Approximate values: calculated results with some random noise added.

The pair binding energy (Ga_Al^0 + V_O^0 → (Ga_Al-V_O)^0, positive if bound) that approximate DFT-HSE06 assigns to the Ga_Al-V_O associate in alpha-alumina (No. 167) is 0.78 eV.
For the pair binding energy (Ga_Zn^+ + V_O^2+ → (Ga_Zn-V_O)^3+, positive if bound) of the Ga_Zn-V_O associate in IGZO (No. 10, ordered arrangement of the alloy atoms), approximate PBE0 yields -0.8 eV.
Property: pair binding energy (La_Zr^0 + P_Si^+ → (La_Zr-P_Si)^+, positive if bound); system: the La_Zr-P_Si associate in zircon (ZrSiO4); approximate PBE0 value: 0.41 eV.
With exchange and correlation described by approximate PBE0, the pair binding energy (F_O^- + O_N^- → (F_O-O_N)^2-, positive if bound) for the F_O-O_N associate in sinoite (disilicon dinitride oxide) is about 0.20 eV.
With exchange and correlation described by approximate DFT-HSE06, the pair binding energy (C_Al^- + F_O^+ → (C_Al-F_O)^0, positive if bound) for the C_Al-F_O associate in alpha-alumina (No. 167) (remark: C_Al–F_O can rearrange into a lower defect) is about 1.31 eV.
In this work, the pair binding energy (Mg_Zn^0 + H_i^+ → (Mg_Zn-H_i)^+, positive if bound) for Mg on Zn's site next to interstitial H in InGaZnO4 (P2/m, an ordered alloy) at the approximate PBE0 level is -0.24 eV.
With the approximate DFT-HSE06 functional, the pair binding energy (E_F = E_v + E_g/2, positive if bound) for the N_C-P_Si associate in zinc-blende silicon carbide works out to about -0.6 eV.
